Estimates from a network trained on simulations for possibly hypothetical materials (not calculations)

K2FrFeO3 (Cmme) by ML-r²SCAN+U -> effective mass of a hole (m*_h) 15 m_e
In0.9375Ga0.0625As0.75P0.25/gallium arsenide heterojunction on a (001) InP substrate by ML-HSE06 + spin-orbit coupling (remark: this method failed a lab check) -> conduction band offset ΔE_c (positive if lower in In0.9375Ga0.0625As0.75P0.25) 0.3 eV
KSbS3 (#227) by ML-r2SCAN -> predicted band gap 0.7 eV
Zr5CTe3 (#65) by ML-r2SCAN -> bulk modulus B 86 GPa
Ag2HfSb (#194) by ML-PBEsol + spin-orbit coupling -> electrical resistivity at 300 K 48 micro-ohm cm
boron oxide (01−11) with a hafnium(0001) overlayer by ML-r²SCAN+rVV10 with HSE06 band edges -> n-type Schottky barrier height 3.2 eV
MgAl2C2 (#164), (0001) slab by an ML model of the study of adsorption in HSE06 (starting from r²SCAN's structures) -> CO adsorption energy (HSE06) -0.9 eV
HfP2Mn3 (#191) by ML-r2SCAN -> plasma frequency ω_p 2.8 eV